Estimated by a model fitted to DFT

| Compound | Functional | Remark | Result |
|---|---|---|---|
| monoclinic LiTa3O8 (110) with a tetragonal CuAu (001) overlayer | ML-estimated r2SCAN+rVV10 | this method failed a lab check: work of separation | interface separation energy 0.9 J m-2 |
| R3m NiS(11-20) on Fd-3m YIr2(100) | ML-estimated r2SCAN+rVV10 | - | interface separation energy 3.3 J m-2 |
| Fd-3m LaPt2(110) on R-3c NdAlO3(11-20) | ML-estimated r2SCAN+rVV10 | this method failed a lab check: work of separation | interface separation energy 1.9 J m-2 |
| Sc(0001) on BiOCl(001) (matlockite structure) | ML-estimated r2SCAN+rVV10 | this method failed a lab check: a work of adhesion's change between two substrates | work of interfacial separation per unit area 1.7 J m-2 |
| tetragonal Ba2ZrS4 (001) with a HfO2 (010) (Pbca) overlayer | ML-estimated r2SCAN+rVV10 | - | interface separation energy 1.2 J m-2 |
| cubic GaAs (100) with a tetragonal SmSF (001) overlayer | ML-estimated r2SCAN+rVV10 | - | interface separation energy 0.8 J m-2 |
| cubic Rh (110) with a hexagonal PtSb (10-10) overlayer | ML-estimated r2SCAN+rVV10 | - | interface separation energy 3 J m-2 |
| cubic LiTl (110) with a cubic Ta3Al2C (100) overlayer | ML-estimated r2SCAN+rVV10 | - | interface separation energy 2.2 J m-2 |